Estimates, from a fitted model

Columns: ML-estimated thermal conductivity κ [W/m·K]; ML-estimated Vickers hardness H_V [GPa]; ML-estimated formation energy [eV/atom]
Nb3.7Si0.3 13 5.3 -0.12
Cs<sub>4</sub>Zn<sub>2</sub>Sb<sub>2</sub>Te<sub>7</sub> [No. 14] 0.53 0.91 -0.74
GeFeTe3 1.7 1.85 -0.18
SeF6 1.5 0.95 -1.62
RbYF<sub>4</sub> 2.5 1.56 -3.99
Mn<sub>3</sub>Ge<sub>2</sub>Te<sub>6</sub> 1.6 1.61 -0.34
Cs<sub>3</sub>HgCl<sub>5</sub> 0.44 0.473 -1.81
CrSnTe3 1.2 1.80 -0.31
Zr<sub>0.18</sub>Ti<sub>0.82</sub>CoSb [No. 216] 13 7.7 -0.68
GeTe3Sb 0.69 1.11 -0.13
Fe<sub>3</sub>Ge<sub>2</sub>Pd<sub>2</sub>Rh<sub>6</sub>Se<sub>18</sub> 1.7 3.72 -0.46
La<sub>2</sub>DyGaO<sub>6</sub> 2.7 8.1 -3.47
Co3Si2Se6 2.7 3.74 -0.45
Ba<sub>0.9</sub>Sr<sub>0.1</sub>F<sub>2</sub> 3.6 1.39 -4.18
CuSb<sub>2</sub> 26 3.73 -0.03
Sb<sub>1.33</sub>As<sub>0.67</sub> 10 1.05 -0.03
CdSiAg<sub>2</sub>Se<sub>4</sub> [No. 23] 0.41 1.62 -0.43
K<sub>6</sub>Mg<sub>3</sub>Ge<sub>3</sub>As<sub>8</sub> 1.5 2.73 -0.55
SrCr<sub>4</sub>P<sub>12</sub> 4.5 8.3 -0.48
BaHfBi<sub>2</sub>O<sub>6</sub> 1.3 4.50 -2.41
SnSb0.4Te1.6 0.70 0.67 -0.26
La0.97Yb0.03BO3 [R-3c] 3.7 6.3 -3.43
Fe<sub>2</sub>Mo<sub>2</sub>O<sub>7</sub> 3.3 5.9 -1.82
Eu<sub>2</sub>SiSe<sub>4</sub> 1.1 2.08 -1.61
ZnZr<sub>4</sub>Sb<sub>12</sub> 6.9 4.22 -0.52
DyH<sub>2</sub>FO<sub>2</sub> 2.2 3.64 -2.65
Sc<sub>0.67</sub>Yb<sub>1.33</sub>Si<sub>2</sub>O<sub>7</sub> 4.1 10.8 -3.51
Al<sub>0.66</sub>B<sub>0.34</sub>N [No. 186] 24 19.8 -1.43
NbGaBr 3.7 2.74 -0.75
Mn<sub>0.48</sub>Sb<sub>0.52</sub>O<sub>2</sub> 7.5 10.0 -1.79
Er2S2.9Se0.1 1.9 3.53 -2.32
Tm0.49Dy0.51Al2 17 3.94 -0.54